At the ML-DFT (r2SCAN) level, the (Cu_In + In_Cu) defect complex in CuInSe$_{2}$ (I-42d, No. 122) (charge: 0) shows an E$_{f}$ (close antisite pair) of 0.83 eV.
According to ML-DFT (r2SCAN), the (La_Ta + Ta_La) defect complex in La$_{4}$TaNb$_{3}$O$_{16}$ (C2, No. 5) (charge: 0) has an E$_{f}$ (close antisite pair) of 2.35 eV.
According to ML-DFT (r2SCAN), Ag and Pd on each other's sites in Hf3AgPd2 (P4/mmm) (charge: 0) has an E$_{f}$ (close antisite pair) of -0.06 eV.
At the ML-DFT (r2SCAN) level, As and Sc on each other's sites in As2Sc2O5 (Pna21) (charge: 0) shows an E$_{f}$ (close antisite pair) of 2.44 eV.
At the ML-DFT (r2SCAN) level, the (Si_Ag + Ag_Si) defect complex in Si$_{3}$Ag$_{12}$Sn$_{8}$Ge$_{2}$ (Cmmm, No. 65) (charge: 0) shows an E$_{f}$ (close antisite pair) of 0.54 eV.
At the ML-r2SCAN+rVV10 level, the (In_Se + Se_In) defect complex in NaLa$_{3}$In$_{2}$Se$_{8}$ (Cmc2$_{1}$, No. 36) (charge: 0) shows an E$_{f}$ (close antisite pair) of 3.66 eV.
According to ML-DFT (r2SCAN), the (Ga_Ru + Ru_Ga) defect complex in Tl$_{7}$Ga$_{14}$Fe$_{3}$Ru$_{6}$ (P-42m, No. 111) (charge: 0) has an E$_{f}$ (close antisite pair) of 1.09 eV.
According to ML-DFT (r2SCAN), the interchange of one P atom and one Lu atom in lutetium phosphate (I4_1/amd) (charge: 0) has an E$_{f}$ (close antisite pair) of 8.09 eV.
At the ML-DFT (r2SCAN) level, La and In on each other's sites in LaY3In4 (Pmma) (charge: 0) shows an E$_{f}$ (close antisite pair) of 1.13 eV.
According to ML-DFT (r2SCAN), Mg and Zn on each other's sites in MgZn3Se4 (P-43m) (charge: 0) has an E$_{f}$ (close antisite pair) of -0.08 eV.
At the ML-r2SCAN+rVV10 level, Se and Cd on each other's sites in Hg2CdSe2S (Cmc21) (charge: 0) shows an E$_{f}$ (close antisite pair) of 2.49 eV.
At the ML-r2SCAN+rVV10 level, the (Cu_Hg + Hg_Cu) defect complex in CuHg$_{2}$RhSe$_{4}$ (I-4, No. 82) (charge: 0) shows an E$_{f}$ (close antisite pair) of 0.08 eV.
According to ML-DFT (r2SCAN), the (Ag_Ba + Ba_Ag) defect complex in BaAg$_{3}$ (Pmmn, No. 59) (charge: 0) has an E$_{f}$ (close antisite pair) of 2.25 eV.
At the ML-DFT (r2SCAN) level, the (Ga_Pd + Pd_Ga) defect complex in LaPd$_{2}$Ga$_{5}$ (Immm, No. 71) (charge: 0) shows an E$_{f}$ (close antisite pair) of 0.68 eV.
According to ML-DFT (r2SCAN), Na and Bi on each other's sites in NaGdBi (I4/mmm) (charge: 0) has an E$_{f}$ (close antisite pair) of 2.30 eV.
At the ML-r2SCAN+U level, the (Mn_Ti + Ti_Mn) defect complex in MnTi$_{4}$O$_{8}$ (P-1, No. 2) (charge: 0) shows an E$_{f}$ (close antisite pair) of 0.33 eV.
According to ML-DFT (r2SCAN), Ca and Pt on each other's sites in Ca2PtN (Cmcm) (charge: 0) has an E$_{f}$ (close antisite pair) of 3.01 eV.
At the ML-DFT (r2SCAN) level, Ba and Zn on each other's sites in Ba8ZnGa2 (C2/m) (charge: 0) shows an E$_{f}$ (close antisite pair) of 1.23 eV.
At the ML-r2SCAN+U level, the (Zn_Ru + Ru_Zn) defect complex in La$_{2}$ZnRuO$_{6}$ (P2$_{1}$/c, No. 14) (charge: 0) shows an E$_{f}$ (close antisite pair) of 0.51 eV.
At the ML-DFT (r2SCAN) level, Ag and S on each other's sites in Ra6AgS5 (Cmcm) (charge: 0) shows an E$_{f}$ (close antisite pair) of 2.11 eV.
According to ML-DFT (r2SCAN), Lu and Al on each other's sites in AlLu2O6 (P21/c) (charge: 0) has an E$_{f}$ (close antisite pair) of 1.98 eV.
At the ML-DFT (r2SCAN) level, the (Ag_Cd + Cd_Ag) defect complex in AgCd$_{2}$As$_{6}$ (I2$_{1}$2$_{1}$2$_{1}$, No. 24) (charge: 0) shows an E$_{f}$ (close antisite pair) of 0.12 eV.
At the ML-r2SCAN+rVV10 level, Al and In on each other's sites in In2AlAs3 (I-4m2) (charge: 0) shows an E$_{f}$ (close antisite pair) of -0.07 eV.
At the ML-DFT (r2SCAN) level, the (Ba_Na + Na_Ba) defect complex in NaBaBi (P-62m, No. 189) (charge: 0) shows an E$_{f}$ (close antisite pair) of 1.32 eV.